Approximate values from a learned model (not first-principles results):

Task: estimate the ML-r2SCAN+U result for tetragonal Ruddlesden–Popper Ca3Mn2O7.
Answer: electron density of states mass 1.42 m_e

Q: What does ML-r2SCAN+U give for Ba6BiFe(BO3)6 (R-3, No. 148)?
A: The electron density of states mass is 21.2 m_e.

Q: What does ML-r2SCAN give for BaTiN2 (R3, No. 146)?
A: The electron density of states mass is 1.82 m_e.

Q: What does ML-r2SCAN give for YInAgBiO5 (P21/c, No. 14)?
A: The electron density of states mass is 0.89 m_e.

Q: What does ML-r2SCAN+U give for Pu2NpPa3O18 (I4/mmm)?
A: The electron density of states mass is 18.8 m_e.

Q: What does ML-r2SCAN+rVV10 give for CsK3Rb3CdBr9 (I4/mcm)?
A: The electron density of states mass is 0.48 m_e.

Q: What does ML-r2SCAN give for LiAg2VO4 (I-4)?
A: The electron density of states mass is 0.88 m_e.

Q: What does ML-r2SCAN give for Rb3In(IO3)6 (P-1)?
A: The electron density of states mass is 1.65 m_e.

Task: estimate the ML-r2SCAN result for NaLiTcF6 (P-31c, No. 163).
Answer: electron density of states mass 30 m_e

Q: What does ML-r2SCAN+rVV10 give for C10H13MnN3O6 (P-1, No. 2)?
A: The electron density of states mass is 6.0 m_e.

Task: estimate the ML-r2SCAN result for CeNpN2Te (I4mm, No. 107).
Answer: electron density of states mass 10.9 m_e

Task: estimate the ML-r2SCAN result for Ba2SrUO6 (I4/m, No. 87).
Answer: electron density of states mass 39 m_e

Q: What does ML-r2SCAN+rVV10 give for HgRe2O8 (Amm2)?
A: The electron density of states mass is 2.8 m_e.

Q: What does ML-r2SCAN give for CuCd3InS5 (P1, No. 1)?
A: The electron density of states mass is 0.123 m_e.

Q: What does ML-r2SCAN give for Be2Zn5Ni3As5F5 (R3, No. 146)?
A: The electron density of states mass is 1.09 m_e.

Q: What does ML-r2SCAN give for Ca7Sc2In14HgO32 (C2/c)?
A: The electron density of states mass is 0.34 m_e.

Task: estimate the ML-r2SCAN result for Rb2LiAl3H12 (R-3m, No. 166).
Answer: electron density of states mass 0.60 m_e

Q: What does ML-r2SCAN+rVV10 give for RbTiSeS2 (P-1, No. 2)?
A: The electron density of states mass is 3.8 m_e.

Q: What does ML-r2SCAN+rVV10 give for K4AuF3 (Cmmm, No. 65)?
A: The electron density of states mass is 1.35 m_e.

Task: estimate the ML-r2SCAN+rVV10 result for Mg4SnBr4 (C2/m, No. 12).
Answer: electron density of states mass 0.57 m_e

Q: What does ML-r2SCAN+U give for Mg4NbV3F16 (Immm, No. 71)?
A: The electron density of states mass is 13.2 m_e.

Task: estimate the ML-r2SCAN+rVV10 result for Sr2B6O11 (P-1).
Answer: electron density of states mass 0.60 m_e

Q: What does ML-r2SCAN+rVV10 give for CsAs2S3 (R-3m, No. 166)?
A: The electron density of states mass is 1.75 m_e.

Task: estimate the ML-r2SCAN+rVV10 result for Ba3BUS6 (R-3c, No. 167).
Answer: electron density of states mass 2.10 m_e

Q: What does ML-r2SCAN give for Rb2B3O4F3 (P212121)?
A: The electron density of states mass is 0.58 m_e.

Q: What does ML-r2SCAN give for SrCS2 (Pmc21, No. 26)?
A: The electron density of states mass is 1.68 m_e.

Q: What does ML-r2SCAN give for Zn4Ta2O9 (P-3c1, No. 165)?
A: The electron density of states mass is 0.50 m_e.

Q: What does ML-r2SCAN+U+rVV10 give for FrKCrHg2PdBr11 (P21, No. 4)?
A: The electron density of states mass is 3.8 m_e.

Task: estimate the ML-r2SCAN+rVV10 result for LiGaCOBr4 (P-1, No. 2).
Answer: electron density of states mass 3.8 m_e

Task: estimate the ML-r2SCAN result for RbNa2TlF6 (R3).
Answer: electron density of states mass 0.85 m_e

Task: estimate the ML-r2SCAN result for Ag2AuGaF6 (C2/m, No. 12).
Answer: electron density of states mass 1.16 m_e

Q: What does ML-r2SCAN+rVV10 give for K2Rb6Na3Li4AgO8 (P-1)?
A: The electron density of states mass is 0.60 m_e.